compound & space group & theory & formation energy E$_{f}$ calculated with spin–orbit coupling (SOC) [eV/atom] \\
\hline
BaSiBi & P63/mmc & ML-r²SCAN & -0.53 \\
Sm5Hf2Zr5Zn4 & I4/mmm & ML-r²SCAN & -0.11 \\
tetragonal MgY$_{4}$As$_{4}$Te & I4/mmm, no. 139 & ML-r²SCAN & -1.60 \\
rhombohedral Pu$_{6}$ScO$_{12}$ & R$\bar{3}$, no. 148 & ML-r²SCAN & -3.60 \\
tetragonal NiYbRb$_{2}$P$_{2}$ & P$\bar{4}$m2, no. 115 & ML-r²SCAN+rVV10 & -0.73 \\
orthorhombic In$_{6}$VHf$_{5}$ & Immm, no. 71 & ML-r²SCAN & -0.25 \\
NbVIr2Ge2 & Pm & ML-r²SCAN & -0.63 \\
URuGa$_5$ & P4/mmm, no. 123 & ML-r²SCAN & -0.43 \\
hexagonal ScZnCa & P$\bar{6}$2m, no. 189 & ML-r²SCAN & -0.17 \\
orthorhombic AgPd$_{6}$Mn$_{3}$ & Cmmm, no. 65 & ML-r²SCAN & -0.37 \\
orthorhombic Ga$_{3}$LaCa$_{2}$ & Cmmm, no. 65 & ML-r²SCAN & -0.54 \\
rhombohedral U$_{3}$AmCs$_{2}$Se$_{12}$ & R$\bar{3}$m, no. 166 & ML-r²SCAN & -1.39 \\